Approximate values from a learned model (not first-principles results).

When a neutral Sr vacancy in Na3SrP4 [Cm] (Sr-rich) is calculated with ML-DFT (r2SCAN), the formation energy E_f is 3.97 eV.
When a vacant P site (Va_{P}) in chalcopyrite MgSnP2 is calculated with ML-hybrid DFT (HSE06) (remark: further charges may be stable), the (+1/0) thermodynamic transition level above the valence band edge is 0.86 eV.
When triclinic LiV4O10 [P-1] (absolute temperature 300 K) is calculated with ML-r2SCAN+U, the isotope-pure lattice thermal conductivity (LTC) is 3.3 W/(m K).
When the (110) facet of cubic SrAl [Pm-3m] is calculated with ML-DFT (r2SCAN), the electron work function is 2.75 eV.
When scandium in gold at 800 K is calculated with ML-DFT (r2SCAN), the Gibbs free energy of grain boundary segregation is -0.14 eV.
When the (011) facet of orthorhombic Tm5Sn2S2 [Imma] is calculated with ML-DFT (r2SCAN), the electron work function is 3.40 eV.
When monoclinic copper metavanadate [C2/c] is calculated with ML-r2SCAN+U, the shear modulus is 24.0 GPa.
When monoclinic MgCo5Cu3Ge8 [C2/m] is calculated with ML-DFT (r2SCAN), the shear modulus is 67 GPa.